These calculated values have been blurred a little, so none is exact.

Next is a MgCl2/Mo0.5W0.5S2 heterobilayer, where approximate r2SCAN+rVV10 with HSE06 band edges puts the electron barrier from the lower sheet into the upper at 2.03 eV.
With approximate HSE06, the binding energy (positive if they attract) (between neutral defects) for the Cd–Si complex (Cd_In–Si_In) in zincblende indium monophosphide (F-43m) is 1.58 eV.
Question: For N in place of As at the interface of AlAs on GaAs(001) (1.56×10¹⁴ per cm²), what is the shift of the band offsets (AlAs less GaAs) in approximate r²SCAN? Answer: 0.01 eV.
System: HfSSe on Sb2Te3; functional: approximate r2SCAN+rVV10 with HSE06 band edges; electron barrier from the lower sheet into the upper: about -0.16 eV.
We report the approximate HSE06 conduction band offset (AlAs less GaAs) for the junction between the AlAs layer and the underlying (001)-oriented GaAs as 0.19 eV.
With exchange and correlation described by approximate HSE06, the migration barrier (along [1 0 1]) for vanadium diffusing interstitially in monoclinic hafnium(IV) oxide (q=+2, unpaired electrons: 3) is about 2.43 eV.
With the approximate r2SCAN+rVV10 with HSE06 band edges functional, the electron barrier from the lower sheet into the upper for arsenene on MoSi2N4 works out to 0.07 eV.
At the approximate HSE06 level, the binding energy (positive if they attract) (between neutral defects) for the La–F complex (La_Zr–F_i) in baddeleyite (zirconium(IV) oxide) (remark: the host may rearrange around La_Zr–F_i(0); the host may rearrange around F_i(0); F_i can rearrange into a lower defect) is about 2.6 eV.
With exchange and correlation described by approximate HSE06, the binding energy (positive if they attract) (between neutral defects) for the Hf–Hf complex (Hf_Y–Hf_Y) in cubic yttrium sesquioxide is 0.12 eV.
Property: segregation energy (from the interior of Si); system: C in place of Ge or Si at the interface of Ge on Si(001) (1.69×10¹⁴ per cm²); approximate r²SCAN value: 0.0 eV.
For reference, the approximate r2SCAN+rVV10 with HSE06 band edges valence offset (film less substrate) for cubic ScN(100) on an orthorhombic LiC(101) substrate is about 2.34 eV.
Q: What is the approximate HSE06 transition level above valence band (-2/-3) for the Mo–vacancy complex (Mo_W–V_W) in 2H-tungsten(IV) selenide? A: about 1.11 eV.
Note on the B–Na complex (B_Si–Na_i) in quartz (silicon(IV) oxide) (P3_221): binding energy (positive if they attract) (between neutral defects) with approximate HSE06 is about 7.34 eV.
Density functional theory with approximate r2SCAN+rVV10 puts the work of separation for a mullite-type Bi2Al4O9(010)/cubic GaP(110) stack at about 0.01 J/m².
